Approximate values from a learned model for known or invented materials (not simulated directly):

When K2HfMnSiH2 (P42mc) is calculated with ML-DFT (r2SCAN), the predicted VBM–CBM gap is 0.00 eV. We ran ML-DFT-PBEsol on Mo3GaC2 (P63/mmc) and found that its predicted VBM–CBM gap is 0.00 eV. When ordered Ba0.5Ca0.5Al2O4 (Imm2) is calculated with ML-hybrid DFT (HSE06), the predicted VBM–CBM gap is 6.32 eV. When Rh (001) in contact with Ta-terminated ε-Fe2N-type Ta2N (0001) is calculated with ML-r²SCAN+rVV10 (remark: this method failed a lab check), the interfacial cleavage energy is 6.59 J m⁻². When amorphous Si0.25Te0.75 is calculated with ML-r²SCAN+D3 (remark: a learned potential made the glass), the predicted gap without tail states is 1.25 eV. We ran ML-DFT (r2SCAN) on Sr6NiPd (P-31c) and found that its bulk elastic modulus is 17.7 GPa. When KSrIrWO6 (F-43m) is calculated with ML-DFT-PBEsol, the formation energy is -2.01 eV/atom. We ran ML-DFT (r2SCAN) on the Zr3Ir/amorphous Al2O3 interface, with 4.5 interfacial O atoms per nm² (remark: a learned potential made the glass; this method failed a lab check) and found that its effective work function (EWF) is 3.61 eV.